| Formula | Space group | Case | Method | Remark | Result |
|---|---|---|---|---|---|
| NH4NaBeF4 | Pna21, orthorhombic | - | ML-r²SCAN | - | largest longitudinal g 178 mV m/N |
| Ti2VW2 | R-3m | - | ML-r²SCAN | - | interband ε2 (1.25 eV) 33.3 |
| Ca4Mn10Tl3Bi3O34 | P1, triclinic | - | ML-r²SCAN | - | mean field temperature 187 K |
| Cu(NO3)2 | P-1 | - | ML-r2SCAN+rVV10 | - | vibrational free energy (50 K) 106.5 meV/atom |
| Sr7Pd3 | Pnma, orthorhombic | - | ML-r²SCAN | - | density 4.29 g/cm³ |
| ScAl3N4 (010) [wurtzite (11-20)] contacted by V5Si3 (110) | - | - | ML-r2SCAN+rVV10 with HSE06 band edges | this method failed a lab check | hole barrier 3.14 eV |
| fergusonite-type SmTaO4 | - | - | ML-r²SCAN | - | longitudinal sound speed 5.40 km/s |
| Se2RhPt3Ga4 | P-4m2, tetragonal | - | ML-r²SCAN | - | interband ε2 (0.75 eV) 27.9 |
| Mg3Ta6O11 | P-3m1, trigonal | - | ML-r²SCAN | - | electron polaron binding 86 meV |
| NbFeCoGa | P-31c | - | ML-r²SCAN | - | elastic constant (C44) 106.5 GPa |
| rhombohedral ordered Hg0.5Cd0.5Se0.5S0.5 | R3m | mercury-site scandium | ML-HSE | further charges may be stable | transition level below conduction band (0/-1) 0.01 eV |
| SrSc5Zn4 | P4/mmm, tetragonal | - | ML-r²SCAN | - | mean sound speed 3.21 km/s |
| Sr7InSb2O2 | I4/mmm | - | ML-r2SCAN+rVV10 | - | elastic constant (C11) 86 GPa |
| RbAgO (110) contacted by RuAl (110) | - | - | ML-r2SCAN+rVV10 with HSE06 band edges | this method failed a lab check | hole barrier 2.27 eV |
| DyMg2Co2 | I4/mmm, tetragonal | - | ML-r²SCAN | - | absorption of a small sphere in water (400 to 700 nm) 14.8 μm²/μm³ |
| MoN-terminated δ-MoN-structured MoN (11−20)–CuZn (110) interface | - | - | ML-r2SCAN+rVV10 | - | spacing 2.12 Å |